amorphous La52Y32Ti16 oxide
functional: ML-r2SCAN with HSE06's shift
remark: a learned potential made the glass; this method failed a lab check
estimated Tauc gap: 4.67 eV

non-crystalline S-Ge-Sb (28 at.% Ge and 24 at.% Sb, balance S)
functional: ML-r2SCAN with HSE06's shift
remark: a learned potential made the glass; this method failed a lab check
estimated Tauc gap: 0.94 eV

amorphous Sb39Si35Te26
functional: ML-r2SCAN with HSE06's shift
remark: a learned potential made the glass; this method failed a lab check
estimated Tauc gap: 0.47 eV

non-crystalline silicon boron calcium aluminum oxide (Si0.52B0.22Ca0.21Al0.05O1.655)
functional: ML-r2SCAN with HSE06's shift
remark: a learned potential made the glass; this method failed a lab check
estimated Tauc gap: 6.93 eV

amorphous Ta75Zr19Y6 oxide
functional: ML-r2SCAN with HSE06's shift
remark: a learned potential made the glass; this method failed a lab check
estimated Tauc gap: 4.72 eV

amorphous Ge44Si56
functional: ML-r2SCAN with HSE06's shift
remark: a learned potential made the glass; this method failed a lab check
estimated Tauc gap: 1.04 eV

non-crystalline SiCaON (35.8 at.% Si, 1.9 at.% Ca, 39.9 at.% O and 22.4 at.% N)
functional: ML-r2SCAN with HSE06's shift
remark: a learned potential made the glass; this method failed a lab check
estimated Tauc gap: 5.35 eV

non-crystalline bismuth lead oxide (Bi0.62Pb0.38O1.31)
functional: ML-r2SCAN with HSE06's shift
remark: a learned potential made the glass; this method failed a lab check
estimated Tauc gap: 2.84 eV

non-crystalline niobium titanium tantalum oxide (Nb0.76Ti0.12Ta0.12O2.44)
functional: ML-r2SCAN with HSE06's shift
remark: a learned potential made the glass; this method failed a lab check
estimated Tauc gap: 4.15 eV

amorphous Hf52Ti22Ta14Nb12 oxide
functional: ML-r2SCAN with HSE06's shift
remark: a learned potential made the glass; this method failed a lab check
estimated Tauc gap: 4.29 eV

amorphous Hf42Nb39K19 oxide
functional: ML-r2SCAN with HSE06's shift
remark: a learned potential made the glass; this method failed a lab check
estimated Tauc gap: 4.46 eV

amorphous Al58Si25B17 oxide
functional: ML-r2SCAN with HSE06's shift
remark: a learned potential made the glass; this method failed a lab check
estimated Tauc gap: 6.28 eV